Surrogate-model predictions for known or invented materials (not simulated directly):

## rhombohedral Ag3Cu14Ga15Al8 in R-3m
ML-r2SCAN meta-GGA results
largest intraband plasma frequency: 6.66 eV